Surrogate-model predictions

## ordered Hf0.5Zr0.5O2 (space group Pc), Ga-Ge pair (Ga_Hf–Ge_Zr), ordered alloy structure
ML-estimated hybrid DFT (HSE06) results
pair binding energy (Ga_Hf^× + Ge_Zr^× ⇌ (Ga_Hf–Ge_Zr)^×, isolated defects minus complex): 0.39 eV

## AlN (aluminum nitride), Fe-W pair (Fe_Al–W_Al)
surrogate hybrid DFT (HSE06) results
pair binding energy (Fermi level in the middle of the gap, isolated defects minus complex): 0.49 eV

## 4H-silicon carbide, Ta-N pair (Ta_C–N_i)
estimated hybrid DFT (HSE06) results
pair binding energy (Ta_C^• + N_i′ ⇌ (Ta_C–N_i)^×, isolated defects minus complex): 1.43 eV

## CuAu-I ordered InGaAs2 (space group P-4m2), Na on Ga's site next to interstitial Mn, an ordered alloy
ML-hybrid DFT (HSE06) results
pair binding energy (neutral defects, isolated defects minus complex): 2.11 eV

## Si (silicon), Li-N pair (Li_Si–N_Si)
estimated hybrid DFT (HSE06) results
pair binding energy (Li_Si^× + N_Si^• ⇌ (Li_Si–N_Si)^•, isolated defects minus complex): 1.93 eV

## GaN (gallium(III) nitride), Cl-P pair (Cl_N–P_Ga)
ML-hybrid DFT (HSE06) results
pair binding energy (Cl_N^•• + P_Ga^× ⇌ (Cl_N–P_Ga)^••, isolated defects minus complex): 1.23 eV

## α-quartz silicon dioxide, N-Sr pair (N_O–Sr_Si)
surrogate hybrid DFT (HSE06) results
pair binding energy (Fermi level at the valence band maximum, isolated defects minus complex): 3.19 eV

## polar orthorhombic hafnium dioxide, diffusion of the Mn_Hf-V_Hf complex, q=-3
estimated hybrid DFT (HSE06) results
migration barrier: 2.75 eV

## Ge (germanium), pair made of substitutional C and substitutional vanadium
estimated hybrid DFT (HSE06) results
pair binding energy (C_Ge^× + vanadium_Ge′ ⇌ (C_Ge–vanadium_Ge)′, isolated defects minus complex): 0.47 eV

## β-Si3N4 (space group P63/m), interstitial Li next to interstitial Na
ML-estimated hybrid DFT (HSE06) results
pair binding energy (Li_i′ + Na_i′ ⇌ (Li_i–Na_i)′′, isolated defects minus complex): 0.23 eV

## α-Al2O3 (space group R-3c), Ge on Al's site next to P on Al's site
ML-hybrid DFT (HSE06) results
pair binding energy (Ge_Al^• + P_Al^× ⇌ (Ge_Al–P_Al)^•, isolated defects minus complex): 0.52 eV

## rutile titania, Cu-Mg pair (Cu_Ti–Mg_Ti)
ML-estimated hybrid DFT (HSE06) results
pair binding energy (Cu_Ti′ + Mg_Ti′′ ⇌ (Cu_Ti–Mg_Ti)′′′, isolated defects minus complex): 0.06 eV

## zincblende Si0.5Ge0.5, H-Ni pair (H_i–Ni_i), ordered alloy structure
ML-predicted hybrid DFT (HSE06) results
remark: shallow levels aren't counted
(0/-) thermodynamic transition level above the valence band edge: 0.47 eV

## β-Ga2O3 (space group C2/m), La on Ga's site next to interstitial C
ML-estimated hybrid DFT (HSE06) results
pair binding energy (Fermi level at the host's own trapped hole's level, isolated defects minus complex): -0.19 eV

## HfSiO4 (hafnium orthosilicate) (space group I41/amd), C-C pair (C_Hf–C_Si)
surrogate hybrid DFT (HSE06) results
pair binding energy (C_Hf^• + C_Si^• ⇌ (C_Hf–C_Si)^••, isolated defects minus complex): 1.5 eV

## cubic yttrium(III) oxide (space group Ia-3), Cd-Cl pair (Cd_Y–Cl_i)
estimated hybrid DFT (HSE06) results
remark: shallow levels aren't counted
(2+/+) thermodynamic transition level above the valence band edge: 0.47 eV

## ZnO (zinc(II) oxide), As-Na pair (As_Zn–Na_Zn)
ML-hybrid DFT (HSE06) results
remark: shallow levels aren't counted
(+/0) thermodynamic transition level above the valence band edge: 1.89 eV

## hexagonal germanium oxide, S-Co pair (S_O–Co_i)
ML-hybrid DFT (HSE06) results
remark: shallow levels aren't counted
(3+/2+) thermodynamic transition level above the valence band edge: 0.46 eV